{"compound": "Sc₁₆In₃Si₃N₇", "space_group": "P-6m2", "method": "ML-r2SCAN", "estimated bandgap [eV]": 0.00}